Predictions of a model fitted to DFT (not calculations)

monoclinic BRb3Se3 (space group P21/m, #11) by ML-DFT-r2SCAN => vibrational Helmholtz free energy at 1000 K -502 meV per atom
tetragonal SbSc2Te3 (space group P4mm, #99) by ML-r2SCAN+rVV10 => vibrational Helmholtz free energy at 1000 K -467 meV per atom